Estimates for ideal, clean interfaces

{"compound": "B20 PdGa(110)/Ruddlesden-Popper Ba2ZrS4(001) interface", "method": "ML-estimated r2SCAN+rVV10", "remark": "this method failed a lab check: work of separation", "work of separation [J/m²]": 0.99}
{"compound": "hexagonal Be(10-10)/TiSi2(001) (Cmcm) interface", "method": "ML-estimated r2SCAN+rVV10", "work of separation [J/m²]": 2.62}
{"compound": "orthorhombic Nb5B6(010)/orthorhombic Pt3Ge2(100) interface", "method": "ML-estimated r2SCAN+rVV10", "work of separation [J/m²]": 4.39}
{"compound": "orthorhombic Ag2GeO3(011)/rhombohedral RbSmSe2(10-14) interface", "method": "ML-estimated r2SCAN+rVV10", "work of separation [J/m²]": 1.16}
{"compound": "fcc Cu(100)/cubic HfPdSn(110) interface", "method": "ML-estimated r2SCAN+rVV10", "remark": "this method failed a lab check: work of separation", "work of separation [J/m²]": 3.23}
{"compound": "Chevrel-phase Mo3Te4(10-11)/CsCl-type TbZn(110) interface", "method": "ML-estimated r2SCAN+rVV10", "work of separation [J/m²]": 1.92}
{"compound": "orthorhombic Nb5B6(010)/antifluorite Na2O(111) interface", "method": "ML-estimated r2SCAN+rVV10", "remark": "this method failed a lab check: work of separation", "work of separation [J/m²]": 1.53}
{"compound": "Fm-3m NbC(100) on P4/mmm K2PtCl4(001)", "method": "ML-estimated r2SCAN+rVV10", "remark": "this method failed a lab check: work of separation", "work of separation [J/m²]": 0.29}
{"compound": "cubic ZrIr3(100)/orthorhombic YSi(001) interface", "method": "ML-estimated r2SCAN+rVV10", "work of separation [J/m²]": 4.65}
{"compound": "Pnma Ir3Si4(100) on I4/mmm ZrH2(101)", "method": "ML-estimated r2SCAN+rVV10", "work of separation [J/m²]": 3.2}
{"compound": "fluorite CaF2(111)/monoclinic LaNbO4(22-1) interface", "method": "ML-estimated r2SCAN+rVV10", "work of separation [J/m²]": 1.25}
{"compound": "tetragonal MoO2(100)/fcc Pd(111) interface", "method": "ML-estimated r2SCAN+rVV10", "work of separation [J/m²]": 1.69}
{"compound": "Pm-3m TiIr3(110) on Pm-3m Pd3Sn(100)", "method": "ML-estimated r2SCAN+rVV10", "work of separation [J/m²]": 4.42}
{"compound": "orthorhombic NiSi(011)/hexagonal BN(0001) interface", "method": "ML-estimated r2SCAN+rVV10", "remark": "this method failed a lab check: work of separation", "work of separation [J/m²]": 0.38}
{"compound": "Pm-3m NbIr3(110) on Cmcm BaPdS2(110)", "method": "ML-estimated r2SCAN+rVV10", "remark": "this method failed a lab check: work of separation", "work of separation [J/m²]": 2.09}
{"compound": "Cmc21 Mg2PN3(100) on Cmcm MgTi2O5(001)", "method": "ML-estimated r2SCAN+rVV10", "work of separation [J/m²]": 1.25}